Estimates, from a fitted model

Columns: ML-estimated Poisson's ratio; ML-estimated average atomic volume [Å³]; ML-estimated coefficient of thermal expansion [10⁻⁶/K]; ML-estimated Debye temperature [kelvin]
Lu$_{2}$Si$_{6}$Sn$_{2}$Te$_{11}$ = 0.25, 30, 12.8, 179
YNi$_{4}$Ge$_{2}$ = 0.32, 14.2, 12.7, 365
Re$_{0.19}$As$_{0.81}$ = 0.22, 18.2, 8.9, 380
CaSm2Al2O7 = 0.23, 11.2, 9.3, 604
TbCo₂Pb = 0.29, 17.9, 13.0, 250
Sm$_{2}$Zr$_{1.95}$Ge$_{0.05}$O$_{7}$ = 0.28, 13.5, 9.0, 513
Ba$_{4}$AlNbO$_{8}$ = 0.29, 16.0, 12.1, 348
Sm2Co3O9 [Cmcm] = 0.30, 11.6, 10.4, 451